| crystal | symmetry | case | functional | remark | result |
|---|---|---|---|---|---|
| amorphous 42.5P2O5-42.5HfO2-15La2O3 (mol%) | - | - | ML-r²SCAN with HSE06's shift | a learned potential made the glass; this method failed a lab check | predicted Tauc bandgap Eg 6.49 eV |
| tantalum lanthanum oxide (TaLaO4) | I4_1md | - | ML-DFT (r2SCAN) | without LO-TO splitting | highest-frequency Γ mode without LO–TO splitting 838 cm⁻¹ |
| germanium oxide | Pbcn | Ge-site Tb, in the growth that favours it most | ML-r²SCAN with HSE06 band edges | further charges may be stable | midgap formation energy 4.14 eV |
| Ca-Mn-Al compound CaMnAl4 | Cmcm | - | ML-DFT (r2SCAN) | - | compression modulus 67 GPa |
| Al6NaSb7Te8Cl24 | Pmn2_1 | - | ML-r²SCAN+rVV10 | - | compression modulus 14.0 GPa |
| tungsten (110)/Ti-ended tetragonal perovskite-structured lead titanate (100) | - | - | ML-r²SCAN+rVV10 | this method failed a lab check | work of separation W_sep 2.28 J m⁻² |
| Sn3Zn3Cu6Se4S8 | Cm | In_Sn center | ML-r²SCAN with HSE06 band edges | further charges may be stable | (-1/0) level relative to the valence band maximum 0.02 eV |
| amorphous Nb48Hf44Sc8 oxide | - | - | ML-DFT (r2SCAN) | a learned potential made the glass | εs 20.5 |
| amorphous 81.7TiO2-18.3In2O3 (mol%) | - | - | ML-r²SCAN+rVV10 | a learned potential made the glass | elastic modulus (E) 119 GPa |
| ZrSi2S6 | P2_1/c | Si_i center, in the growth that favours it most | ML-r²SCAN+rVV10 with HSE06 band edges | further charges may be stable | midgap formation energy 1.35 eV |
| junction between AlxGa1−xSb (x = 0.3125) and In0.25Al0.375Ga0.375As (substrate: InP(001)) | - | - | ML-HSE06 + spin-orbit coupling | this method failed a lab check | valence-band offset (Al0.3125Ga0.6875Sb minus In0.25Al0.375Ga0.375As) 0.85 eV |
| V3YLa6C3O24 | P1 | v_V center | ML-r²SCAN with HSE06 band edges | further charges may be stable | (0/+1) level relative to the valence band maximum 1.65 eV |
| Nb-V-Al compound Nb12VAl3 | Pmmm | (110) face | an ML model of the study of adsorption in HSE06 (starting from r²SCAN's structures) | - | ΔE_Cl* (HSE06) -2.55 eV |
| junction between potassium tantalate and Ba0.5Pb0.5Sn0.25Ti0.75O3 (substrate: PbHfO3(001)) | - | - | an ML model of a dielectric-dependent hybrid + spin-orbit coupling | this method failed a lab check | conduction-band offset (Ba0.5Pb0.5Sn0.25Ti0.75O3 minus KTaO3) -0.33 eV |
| indium tin tantalum oxide (InSnTaO6) | P321 | - | ML-DFT (r2SCAN) | - | average electron effective mass 0.48 m0 |
| amorphous 70ZnO-21WO3-9SiO2 (mol%) | - | - | ML-r²SCAN+rVV10 | a learned potential made the glass | elastic modulus (E) 68 GPa |
| amorphous SiO2/HfO2 gate stack with 75% Ce–25% La oxide dipole layer | - | - | ML-DFT (r2SCAN) | a learned potential made the glass; this method failed a lab check; the HfO2 is largely crystalline | threshold-voltage change (ΔVTH) -0.510 V |
| titanium copper selenide (Ti6CuSe2) | P-62m | (10-10) face | ML-r²SCAN+rVV10 | - | work function φ 3.79 eV |
| lanthanum gallium scandium sulfide (La2GaScS6) | P2_1/c | - | ML-DFT (r2SCAN) | - | predicted bandgap energy 2.04 eV |
| NaTi2As3O12 | R-3 | - | ML-DFT (r2SCAN) | - | low-frequency dielectric constant 15.8 |
| ZrGa on AlAs(001) | - | - | ML-r²SCAN with HSE06 band edges | this method failed a lab check | electron barrier height 0.72 eV |
| largely disordered RuPb/a-ZrO2 | - | - | ML-DFT (r2SCAN) | a learned potential made the glass; this method failed a lab check | EWF 4.18 eV |
| MgSiO3 | P1 | - | ML-DFT (r2SCAN) | - | modulus of rigidity 49 GPa |
| junction between Sr0.5Pb0.5Zr0.25Hf0.75O3 and bismuth scandate (substrate: Sr0.5Pb0.5Ti0.75Ge0.25O3(001)) | - | - | an ML model of a dielectric-dependent hybrid + spin-orbit coupling | this method failed a lab check | conduction-band offset (BiScO3 minus Sr0.5Pb0.5Zr0.25Hf0.75O3) -0.35 eV |